Estimated by a model fitted to DFT

P-3m1 MgI2(0001) on P-3m1 CaO2H2(0001) by ML-r2SCAN+rVV10 → work of separation 0.18 J/m²
P-421m BaS3(001)/Pnma GeS(001) interface by ML-r2SCAN+rVV10 → work of separation 0.25 J/m²